These calculated values have been blurred a little, so none is exact

approximate HSE06 run on monoclinic HfO2 in P21/c, Lu on Hf's site next to Mg on Hf's site (remark: the host may rearrange around Lu_Hf–Mg_Hf(+1); the host may rearrange around Lu_Hf–Mg_Hf(0)) finished: +1/0 level relative to the VBM = 0.12 eV
approximate HSE06 run on 2H-WSe2, first-neighbour pair formed by the Se vacancy and Cl substituting for Se finished: position of the +1/0 level above the VBM = 0.34 eV
approximate HSE06 run on bixbyite Y2O3, Ge on Y's site next to Zr on Y's site finished: ε(0/-1) − E_V = 4.38 eV
approximate HSE06 run on ZrSiO4 in I41/amd, La on the Zr sublattice in the first coordination shell of Al on the Si sublattice (remark: the host may rearrange around Al_Si–La_Zr(+1)) finished: energy of the +1/-1 transition above the valence band top = 0.39 eV
approximate HSE06 run on alpha-Al2O3, complex of a Ca atom occupying an Al site and Ga at an Al site finished: ε(+1/0) above the valence band maximum = 0.95 eV
approximate HSE06 run on hafnon, HfSiO4, B_Si substitution finished: position of the +1/0 level above the VBM = 0.33 eV
approximate HSE06 run on hexagonal GaN, Si_Ga-Sn_Ga pair (remark: at or just beyond a band edge in HSE06) finished: thermodynamic +2/0 level above the valence band = 3.13 eV
approximate HSE06 run on hexagonal La2O3, substitutional Zr on the La sublattice paired with an extra, interstitial H atom finished: transition level above valence band (0/-2) = 5.41 eV
approximate HSE06 run on m-ZrO2, nearest-neighbor pair of substitutional chlorine on the oxygen sublattice and an Al_Zr substitution (remark: the host may rearrange around Al_Zr–Cl_O(+4)) finished: position of the +4/0 level above the VBM = 0.86 eV
approximate HSE06 run on HfZrO4 in Pc, N on the O sublattice and a vacancy on the O sublattice side by side, an ordered alloy (remark: a level of N_O–v_O may be missing) finished: 0/-1 charge-state transition energy above the VBM = 3.94 eV
approximate HSE06 run on 4H-SiC in P63mc, Be occupying one Si site as a nearest neighbour of Be occupying one Si site (remark: Be_Si–Be_Si can rearrange into a lower defect) finished: transition level above valence band (-2/-3) = 0.93 eV
approximate HSE06 run on wurtzite AlN, substitutional Zr on the Al sublattice beside substitutional Ga on the Al sublattice finished: thermodynamic charge transition level (0/-1) from the valence band = 6.04 eV
approximate HSE06 run on cubic In2O3, Ca on In's site (remark: the host may rearrange around Ca_In(+1)) finished: transition level above valence band (+1/0) = 0.57 eV
approximate HSE06 run on β-Ga2O3 in C2/m, Li on Ga's site next to Zr on Ga's site finished: ε(+2/+1) − E_V = 0.53 eV
approximate HSE06 run on quartz (SiO2) in P3221, N_O substitutional defect and substitutional Ga on the Si site on neighbouring sites (remark: the host may rearrange around Ga_Si–N_O(+3); Ga_Si–N_O(+3) may not be converged) finished: thermodynamic charge transition level (+3/+1) from the valence band = 1.08 eV
approximate HSE06 run on zinc-blende CdTe, interstitial hydrogen finished: ε(+1/-1) above the valence band maximum = 1.43 eV
approximate HSE06 run on diamond, P on C's site next to S on C's site finished: ε(+1/-1) − E_V = 3.8 eV
approximate HSE06 run on h-BN, vacancy left by a missing B atom as a nearest neighbour of the N-on-B substitution finished: thermodynamic 0/-1 level above the valence band = 3.37 eV
approximate HSE06 run on rutile TiO2, Ga atom occupying a Ti site next to a Mg_Ti substitution (remark: sensitive to the host's soft mode; the host may rearrange around Ga_Ti–Mg_Ti(+2); Ga_Ti–Mg_Ti(0) may not be converged) finished: +2/0 level, VBM-referenced = 0.33 eV
approximate HSE06 run on zinc-blende InP, Se-on-P substitution next to P on the In sublattice finished: energy of the +2/+1 transition above the valence band top = -0.07 eV
approximate HSE06 run on 2H-WS2, Mo-on-W substitution with an empty W lattice site as its nearest neighbour finished: ε(0/-1) above the valence band maximum = 0.42 eV
approximate HSE06 run on diamond cubic Si in Fd-3m, Ag on Si's site (remark: at or just beyond a band edge in HSE06) finished: energy of the +2/+1 transition above the valence band top = 0.14 eV
approximate HSE06 run on antiferrodistortive SrTiO3, Ti vacancy (remark: sensitive to the host's soft mode; the perfect host can distort, which the reference lacks; the host may rearrange around v_Ti(0); v_Ti can rearrange into a lower defect) finished: transition level above valence band (0/-4) = 1.48 eV
approximate HSE06 run on MgO in Fm-3m, Al on the Mg site next to N at an O site (remark: Al_Mg–N_O(+4) may not be converged) finished: transition level above valence band (+4/+2) = 0.28 eV